Surrogate-model predictions

Formula & Theory & Remark & Interfacial work of separation [J/m²] \\
\hline
cubic calcium fluoride (110) on a palmierite-type strontium orthovanadate (01-12) substrate & estimated r²SCAN+rVV10 & - & 1.1 \\
titanium disilicide (001) [Cmcm] on a tetragonal SrAu2O4(112) substrate & estimated r²SCAN+rVV10 & this method failed a lab check: work of separation & 3.4 \\
hexagonal chromium antimonide (0001) on a rhombohedral KLaO2(0001) substrate & estimated r²SCAN+rVV10 & this method failed a lab check: work of separation & 0.4 \\
hexagonal niobium gallium carbide (10-10) on a cubic rubidium calcium fluoride (110) substrate & estimated r²SCAN+rVV10 & this method failed a lab check: work of separation & 0.6 \\
hexagonal indium nitride (10-10) on an orthorhombic ruthenium diphosphide (010) substrate & estimated r²SCAN+rVV10 & - & 2 \\
orthorhombic BaPdS2(110) on a zircon-type tantalum borate (100) substrate & estimated r²SCAN+rVV10 & - & 0.7 \\
rhombohedral Bi2Te2Se(0001) on a tetragonal Ba4Sb2O(001) substrate & estimated r²SCAN+rVV10 & - & 0.4 \\
monoclinic niobium triselenide (001) on a cubic Nb3Al2C(110) substrate & estimated r²SCAN+rVV10 & - & 2.2 \\